Surrogate-model predictions

We ran ML-estimated DFT-HSE06 on a complex of an oxygen-on-hafnium antisite defect and an interstitial copper atom in monoclinic HfO₂ in P2₁/c and found that its binding energy (positive if they attract) (between neutral defects) is 3.79 eV. We ran ML-estimated DFT-HSE06 on a complex of zirconium replacing aluminum and an interstitial chromium atom in alpha-Al₂O₃ (remark: shallow levels aren't counted) and found that its transition level above valence band (+1/0) is 5.86 eV. When a complex of fluorine replacing carbon and an interstitial copper atom in 4H-CSi is calculated with surrogate DFT-HSE06, the binding energy (positive if they attract) (F_C(+1) + Cu_i(-1) → F_C–Cu_i(0)) is 2.23 eV. When a complex of chlorine replacing oxygen and an interstitial potassium atom in m-O₂Zr is calculated with ML-estimated DFT-HSE06 (remark: shallow levels aren't counted), the transition level above valence band (+2/+1) is 4.69 eV. When a complex of an interstitial fluorine atom and an interstitial fluorine atom in ordered Hf₀.₅Zr₀.₅O₂ in Pc (an ordered alloy) is calculated with ML-DFT-HSE06, the binding energy (positive if they attract) (F_i(0) + F_i(0) → F_i–F_i(0)) is 1.13 eV. When a complex of an interstitial cobalt atom and an interstitial hydrogen atom in sphalerite TeZn is calculated with ML-estimated DFT-HSE06 (remark: shallow levels aren't counted), the transition level below conduction band (+2/0) is 1.55 eV. We ran surrogate DFT-r2SCAN on interstitial vanadium diffusion in zincblende AsGa (+1 charge state) and found that its migration barrier is 0.95 eV. We ran ML-estimated DFT-HSE06 on a complex of molybdenum replacing aluminum and a lanthanum vacancy defect in rhombohedral AlLaO₃ (remark: shallow levels aren't counted) and found that its transition level above valence band (+3/+2) is 0.04 eV. We ran ML-DFT-HSE06 on a complex of boron replacing indium and an interstitial hydrogen atom in bixbyite In₂O₃ in Ia3̄ and found that its binding energy (positive if they attract) (B_In(0) + H_i(+1) → B_In–H_i(+1)) is 0.89 eV. We ran ML-DFT-r2SCAN on Cᵢ diffusion in β-N₄Si₃ (+2 charge state) and found that its migration barrier is 0.97 eV. When I migration by the vacancy mechanism in BeO in P63mc (wurtzite, on O's site, paired with a vacancy of O, charge -1) is calculated with surrogate DFT-r2SCAN, the migration barrier is 5.66 eV. When a complex of potassium replacing gallium and lithium replacing gallium in hexagonal GaN is calculated with surrogate DFT-HSE06, the binding energy (positive if they attract) (K_Ga(0) + Li_Ga(-1) → K_Ga–Li_Ga(-1)) is 1.63 eV. When a complex of a substitutional magnesium impurity and a substitutional sulfur impurity in diamond-cubic Ge is calculated with surrogate DFT-HSE06, the binding energy (positive if they attract) (Mg_Ge(-2) + S_Ge(+2) → Mg_Ge–S_Ge(0)) is 1.97 eV. When a complex of gallium replacing cerium and an interstitial lithium atom in ceria (CeO₂) in Fm3̄m is calculated with estimated DFT-HSE06, the binding energy (positive if they attract) (Ga_Ce(0) + Li_i(+1) → Ga_Ce–Li_i(+1)) is 0.72 eV. We ran ML-estimated DFT-HSE06 on a complex of chlorine replacing oxygen and tellurium replacing oxygen in wurtzite OZn (remark: shallow levels aren't counted) and found that its transition level above valence band (+2/+1) is 0.18 eV. When a complex of zinc replacing silicon and a germanium vacancy defect in zincblende Si₀.₅Ge₀.₅ (an ordered alloy) is calculated with ML-estimated DFT-HSE06, the binding energy (positive if they attract) (Fermi level at the conduction band's bottom) is 0.22 eV. We ran ML-predicted DFT-HSE06 on a complex of boron replacing tungsten and molybdenum replacing tungsten in 2H-Se₂W and found that its binding energy (positive if they attract) (between neutral defects) is 0.02 eV. We ran surrogate DFT-HSE06 on a complex of tin replacing boron and tungsten replacing boron in hexagonal BN (remark: shallow levels aren't counted) and found that its transition level above valence band (+3/+2) is 0.76 eV. When Be on Al's site next to Na on Al's site in wurtzite AlN in P63mc is calculated with surrogate DFT-HSE06, the binding energy (positive if they attract) (Be_Al(-1) + Na_Al(-2) → Be_Al–Na_Al(-3)) is -0.94 eV. We ran ML-DFT-HSE06 on Cl on O's site next to interstitial Cu in beta-Ga2O3 in C2/m (remark: shallow levels aren't counted) and found that its transition level above valence band (+3/+2) is 1.49 eV. We ran estimated DFT-r2SCAN on Cᵢ diffusion in orthorhombic N₂OSi₂ (-2 charge state) and found that its migration barrier is 1.94 eV. When a complex of arsenic replacing scandium and carbon replacing oxygen in cubic O₃Sc₂ is calculated with estimated DFT-HSE06 (remark: shallow levels aren't counted), the transition level above valence band (+4/+2) is 2.34 eV. When a complex of fluorine replacing oxygen and phosphorus replacing silicon in zircon-type HfO₄Si is calculated with ML-predicted DFT-HSE06, the binding energy (positive if they attract) (F_O(-1) + P_Si(-1) → F_O–P_Si(-2)) is 1.15 eV. We ran ML-DFT-HSE06 on a complex of carbon replacing oxygen and a tin vacancy defect in alpha-OSn and found that its binding energy (positive if they attract) (Fermi level at mid-gap) is 3.1 eV. When Be on C's site next to K on C's site in C in Fd-3m is calculated with ML-DFT-HSE06, the binding energy (positive if they attract) (Be_C(0) + K_C(+1) → Be_C–K_C(+1)) is 7.15 eV. We ran surrogate DFT-HSE06 on Ge on Si's site next to a vacancy of Si in diamond cubic Si in Fd-3m and found that its binding energy (positive if they attract) (Fermi level at the valence band's top) is 0.4 eV. When a complex of yttrium replacing titanium and an interstitial lithium atom in tetragonal O₃SrTi in I4/mcm is calculated with ML-estimated DFT-HSE06, the binding energy (positive if they attract) (Y_Ti(-1) + Li_i(+1) → Y_Ti–Li_i(0)) is -0.12 eV. We ran surrogate DFT-HSE06 on a complex of aluminum replacing tungsten and scandium replacing tungsten in 2H-S₂W in P6₃/mmc and found that its binding energy (positive if they attract) (Al_W(-1) + Sc_W(-1) → Al_W–Sc_W(-2)) is -0.28 eV. When a complex of lithium replacing yttrium and zinc replacing yttrium in cubic O₃Y₂ in Ia3̄ is calculated with surrogate DFT-HSE06 (remark: shallow levels aren't counted), the transition level above valence band (-2/-3) is 1.91 eV. We ran ML-estimated DFT-HSE06 on a complex of nickel replacing magnesium and phosphorus replacing oxygen in MgO in Fm3̄m (remark: shallow levels aren't counted) and found that its transition level above valence band (-1/-2) is 5.81 eV. When Te on O's site next to Zn on Ga's site in InGaZnO4 in P2/m (an ordered alloy) is calculated with ML-predicted DFT-HSE06 (remark: shallow levels aren't counted), the transition level above valence band (+3/+1) is 1 eV. When a complex of carbon replacing molybdenum and an interstitial fluorine atom in 2H-MoS₂ in P6₃/mmc is calculated with estimated DFT-HSE06, the binding energy (positive if they attract) (C_Mo(0) + F_i(-1) + h⁺ → C_Mo–F_i(0)) is 0.67 eV.